{"formula": "C2H3F2NO", "sg": "P2_1/c, No. 14", "xc": "ML-r2SCAN+rVV10 shifted to the HSE06 gap", "Δn(589 nm)": 0.21}
{"formula": "SnAc2I2", "sg": "R-3m, No. 166", "xc": "ML-r2SCAN shifted to the HSE06 gap+SOC", "Δn(589 nm)": 0.6}
{"formula": "C2S7Cl6", "sg": "P-1", "xc": "ML-r2SCAN+rVV10 shifted to the HSE06 gap", "Δn(589 nm)": 0.23}
{"formula": "barium metatantalate", "sg": "P-31m, No. 162", "xc": "ML-r2SCAN shifted to the HSE06 gap", "Δn(589 nm)": 0.10}
{"formula": "ordered CdSn0.5Si0.5As2", "sg": "I-4, No. 82", "xc": "ML-r2SCAN+rVV10 shifted to the HSE06 gap", "Δn(589 nm)": 0.07}
{"formula": "Bi2RuPdO6", "sg": "P2_1/c, No. 14", "xc": "ML-r2SCAN shifted to the HSE06 gap", "Δn(589 nm)": 0.7}
{"formula": "Ag3OF5", "sg": "P1, No. 1", "xc": "ML-r2SCAN+U shifted to the HSE06 gap", "Δn(589 nm)": 1.5}
{"formula": "C11H11NO3Te2", "sg": "P-1, No. 2", "xc": "ML-r2SCAN+rVV10 shifted to the HSE06 gap", "Δn(589 nm)": 1.1}
{"formula": "SiCaF6", "sg": "R-3m, No. 166", "xc": "ML-r2SCAN shifted to the HSE06 gap", "Δn(589 nm)": 0.008}
{"formula": "barium bismuth oxyborate", "sg": "P2_1/m, No. 11", "xc": "ML-r2SCAN shifted to the HSE06 gap", "Δn(589 nm)": 0.08}
{"formula": "Fr2RbBAs2", "sg": "C2/c, No. 15", "xc": "ML-r2SCAN+rVV10 shifted to the HSE06 gap", "Δn(589 nm)": 1.0}
{"formula": "BPN3H9", "sg": "P2_1/c, No. 14", "xc": "ML-r2SCAN+rVV10 shifted to the HSE06 gap", "Δn(589 nm)": 0.04}
{"formula": "MgMn5Se6", "sg": "C2/m", "xc": "ML-r2SCAN shifted to the HSE06 gap", "Δn(589 nm)": 0.009}
{"formula": "CsRbCeBr6", "sg": "P21/m", "xc": "ML-r2SCAN+rVV10 shifted to the HSE06 gap", "Δn(589 nm)": 0.06}
{"formula": "ZnH2", "sg": "Pbca", "xc": "ML-r2SCAN shifted to the HSE06 gap", "Δn(589 nm)": 0.08}
{"formula": "C14H22Cu3O16S2", "sg": "P-1, No. 2", "xc": "ML-r2SCAN+rVV10 shifted to the HSE06 gap", "Δn(589 nm)": 0.3}